Approximate values: calculated results with some random noise added.

With approximate r2SCAN+rVV10 with HSE06 band edges, the E_c − E_F at the interface for NiSi (111) on RbO (011) (remark: this method failed a lab check: a barrier's change between two metals on one substrate) is 2.57 eV.
Modelling TaGe₂/c-BN (001) (remark: this method failed its lab check) with approximate r2SCAN with HSE06 band edges, one finds that the E_c − E_F at the interface is 2.8 eV.
At the approximate r2SCAN with HSE06 band edges level, the E_c − E_F at the interface for Sr/InAlAs₂ (001) (remark: this method failed a lab check: a barrier's change between two contacts on one III–V crystal; this method failed a lab check: a barrier's change between two nitrides or other such compounds on Si or Ge) is 0.12 eV.
The approximate r2SCAN with HSE06 band edges data give the E_c − E_F at the interface for Mg/CdS (10-10) (remark: this method failed a lab check: a barrier's change between two contacts on one III–V crystal; this method failed a lab check: a barrier's change between two nitrides or other such compounds on Si or Ge) as -0.1 eV.
Method: approximate r2SCAN with HSE06 band edges; property: E_c − E_F at the interface; structure: Ni3Sn4 on InP(001) (remark: this method failed its lab check); value: 0.31 eV.
Approximate r2SCAN with HSE06 band edges | IrSi/AlGaSb₂ (001) (remark: this method failed a lab check: a barrier's change between two contacts on one III–V crystal; this method failed a lab check: a barrier's change between two nitrides or other such compounds on Si or Ge) | E_c − E_F at the interface | 0.4 eV
Result for ZrOs₂/AlGaN₂ (10-10) (remark: this method failed its lab check), approximate r2SCAN with HSE06 band edges level, E_c − E_F at the interface: 1.49 eV.
Applied to Co₂FeAl (110) on AlGaAs₂ (100) [zincblende (110)] (remark: this method failed a lab check: a barrier's change between two metals on one substrate), approximate r2SCAN+rVV10 with HSE06 band edges gives the E_c − E_F at the interface as 0.27 eV.
Our approximate r2SCAN with HSE06 band edges estimate of the E_c − E_F at the interface for In/Si (111) (remark: this method failed a lab check: a barrier's change between two contacts on one III–V crystal; this method failed a lab check: a barrier's change between two nitrides or other such compounds on Si or Ge) is 1.19 eV.
With the approximate r2SCAN with hybrid band edges functional, the conduction band offset of Mg₀.₆Hf₀.₄O₁.₄ with respect to SiGe for a SiGe channel with an amorphous Mg₀.₆Hf₀.₄O₁.₄ dielectric (remark: a learned potential made the glass; this method failed its lab check) works out to 2.00 eV.
Here the E_c − E_F at the interface for HfW₂/SiGe (100) (remark: this method failed its lab check) is given by approximate r2SCAN with HSE06 band edges as about 0.68 eV.
With approximate r2SCAN+rVV10 with HSE06 band edges, the E_c − E_F at the interface for TiAl₃ (112) on LaBO₃ (100) (remark: this method failed a lab check: a barrier's change between two metals on one substrate) is about 2.32 eV.
At the approximate r2SCAN with HSE06 band edges level, the E_c − E_F at the interface for Ni₂P/ZnO (10-10) (remark: this method failed its lab check) is about 0.19 eV.
The predicted E_c − E_F at the interface for Rh₂Sn/Ga₂AsSb (001) (remark: this method failed its lab check), using approximate r2SCAN with HSE06 band edges, is 0.52 eV.
Method: approximate r2SCAN+rVV10 with HSE06 band edges; property: E_c − E_F at the interface; structure: Ta₂O₅ (111) covered by Tl (0001); value: 0.8 eV.
Applied to Fm-3m NbN(100) on I-42d CuAlSe2(110) (remark: this method failed a lab check: a barrier's change between two metals on one substrate), approximate r2SCAN+rVV10 with HSE06 band edges gives the E_c − E_F at the interface as about 0.6 eV.
